ML-r2SCAN+rVV10 shifted to the HSE06 gap gives RbNaTl2Br8 (P-3m1) a direct-transition absorption onset at α = 1 × 10⁴ cm⁻¹ of 2.75 eV. ML-DFT (r2SCAN) gives cubic Lu2PdZn (No. 225) a Re εr at 633 nm wavelength of -4.5. ML-DFT (r2SCAN) predicts that tetragonal RaAg8Ga4 (No. 115) has an ε″ (interband, 1.5 eV) of 28.4. ML-DFT (r2SCAN) gives orthorhombic TaPtRuIr (No. 47) an E_coh of 7.46 eV/atom.